A fitted model's guesses (not calculations):

Q: What does ML-r2SCAN+rVV10 give for single-layer MoTe$_{2}$/Pt (110)?
A: The work of adhesion W$_{adh}$ for rigid separation is 1.77 J m⁻².

Task: estimate the ML-r2SCAN with HSE06's shift result for amorphous Zr$_{0.58}$Sr$_{0.42}$O$_{x}$ (remark: a learned potential made the glass; this method failed a lab check).
Answer: estimated E$_{Tauc}$ 5.25 eV

Task: estimate the ML-r2SCAN meta-GGA result for Al$_{2}$WB$_{2}$ in P4/mbm, #127.
Answer: modulus of elasticity in shear 151 GPa

Task: estimate the ML-r2SCAN meta-GGA result for Ca and Ti on each other's sites in CaTi4(PO4)6 in R-3 (charge: 0).
Answer: total energy change on exchanging the positions of two nearby atoms 4.27 eV

Task: estimate the ML-r2SCAN+rVV10 result for a bilayer of SnP$_{2}$S$_{6}$ (remark: this method failed a lab check).
Answer: work of separation 0.245 J m⁻²

Task: estimate the ML-r2SCAN+rVV10 result for Ag$_{2}$GeSeS$_{2}$ in Cmc2$_{1}$, #36 (remark: without LO-TO splitting).
Answer: highest phonon wavenumber at q = 0 (without LO–TO splitting) 395 cm^-1

Q: What does an ML model of the study of a defect (r2SCAN, against HSE06's band edges, with one trapped carrier's self-interaction removed) give for interstitial H in GaTaO4 in P2/c (remark: further charges may be stable)?
A: The formation energy of the defect with the Fermi level at mid-gap, under growth conditions that favour it is 0.14 eV.

Task: estimate the ML-r2SCAN meta-GGA result for amorphous zinc indium tin oxide (In/(Zn+In+Sn) = 0.29, Sn/(Zn+In+Sn) = 0.22) (remark: a learned potential made the glass).
Answer: static relative permittivity 14.9

Q: What does ML-r2SCAN+rVV10 give for a (100) slab of Sb$_{2}$TeSe$_{2}$ in C2/m, #12?
A: The ionization energy is 5.15 eV.

Task: estimate the ML-r2SCAN meta-GGA result for a (10$\bar{3}$) slab of La$_{2}$Pu$_{6}$TiS$_{7}$ in Pc, #7.
Answer: work function 2.74 eV

Task: estimate the ML-HSE06 hybrid DFT result for AgVMoTeO$_{8}$ in P2/c, #13.
Answer: electronic contribution to the dielectric constant 4.55

Q: What does ML-r2SCAN+rVV10 give for amorphous Sn$_{0.62}$In$_{0.2}$Si$_{0.09}$Zn$_{0.09}$O$_{x}$ (remark: a learned potential made the glass)?
A: The modulus of elasticity is 116 GPa.

Task: estimate the ML-r2SCAN with HSE06 band edges result for N at the As position (N$_{As}$) in BeSnAs$_{2}$ in I$\bar{4}$2d, #122 (remark: further charges may be stable).
Answer: (1-/0) defect level above the top of the valence band 1.06 eV

Q: What does ML-r2SCAN meta-GGA give for PtW$_{8}$ in R$\bar{3}$, #148?
A: The modulus of elasticity in shear is 144 GPa.

Q: What does an ML model of the study of adsorption in HSE06 (starting from r2SCAN's structures) give for a (010) slab of Rh$_{2}$Ga$_{13}$ in P$\bar{1}$, #2?
A: The HSE06-calculated oxygen adsorption energy ΔE_O is -0.09 eV.

Task: estimate the ML-r2SCAN meta-GGA result for Y$_{2}$BrGa$_{9}$ in P4/mmm, #123.
Answer: plasma energy ħω_p 5.65 eV